Estimated by a model fitted to DFT

Compound, Theory, Remark, W_sep [J/m^2]
LiF(001)/Li(110) interface, ML-estimated r²SCAN+rVV10, this method failed a lab check: a work of adhesion's change between two substrates, 0.37
ScAl3(111) on Cd(10-10), ML-estimated r²SCAN+rVV10, -, 1.65
Ta(100) on YPt3(110), ML-estimated r²SCAN+rVV10, -, 5.32
Pm-3m TbMg(100) on Pnma ZrPtGe(100), ML-estimated r²SCAN+rVV10, -, 3.3
Sr-terminated SrHfO3(010)/Ba(110) interface, ML-estimated r²SCAN+rVV10, this method failed a lab check: a work of adhesion's change between two substrates, 0.81
Ta2Se(001) on ThO2(111), ML-estimated r²SCAN+rVV10, this method failed a lab check: work of separation, 0.44
Pd-terminated PdCoO2(0001)/Ba(110) interface, ML-estimated r²SCAN+rVV10, "this method has passed no lab check, and failed one on pairs that react", 2.94
BaCu2Se2(001) on CaCl2(010), ML-estimated r²SCAN+rVV10, -, 0.62
Y6WO12(10-11) on hexagonal BN(0001), ML-estimated r²SCAN+rVV10, -, 0.53
Rh(100) on Pt2Si(101), ML-estimated r²SCAN+rVV10, -, 3.62
R-3m KPrO2(10-14) on P3121 GaPO4(10-10), ML-estimated r²SCAN+rVV10, -, 0.91
Sc5Ge3(10-10) on CoAl(110), ML-estimated r²SCAN+rVV10, -, 3.38
YAlO3(001)/Pb(001) interface, ML-estimated r²SCAN+rVV10, this method failed a lab check: a work of adhesion's change between two substrates, 0.5
Fd-3m Ge(100) on I-42m Cu2WS4(001), ML-estimated r²SCAN+rVV10, -, 0.44
Cmc21 Si2N2O(100) on P-3m1 MgO2H2(0001), ML-estimated r²SCAN+rVV10, -, 0.91
Ir2Si(010) on Na2S(110), ML-estimated r²SCAN+rVV10, this method failed a lab check: work of separation, 1.04
ScAl3(111) on La4Ti3O12(0001), ML-estimated r²SCAN+rVV10, this method failed a lab check: work of separation, 1.74
P63/mmc Os(10-10) on Pm-3m ThTe(110), ML-estimated r²SCAN+rVV10, -, 3.43
I41/a HfGeO4(001) on Cmmm CdUO4(010), ML-estimated r²SCAN+rVV10, -, 1.03
P6/mmm YbSi2(11-21) on P-6m2 MoC(10-11), ML-estimated r²SCAN+rVV10, -, 3.15
I4/mmm Ba2PbO4(110) on F-43m BeS(111)A, ML-estimated r²SCAN+rVV10, -, 1.35
Pd20Te7(01-12) on TiAl(001), ML-estimated r²SCAN+rVV10, -, 4.43
Fm-3m Rh2P(111) on P4/mmm MnIr(112), ML-estimated r²SCAN+rVV10, -, 3.44
Mo2C(110)/Rh(111) interface, ML-estimated r²SCAN+rVV10, "this method has passed no lab check, and failed one on pairs that react", 4.66